Machine-learning estimates, not calculations

Within ML-estimated HSE06, Hᵢ–Se_{O} in polar orthorhombic HfO₂ [Pca2₁] (remark: shallow levels aren't counted) is found to have a transition level ε(+1/+3) measured from the VBM of 1.62 eV.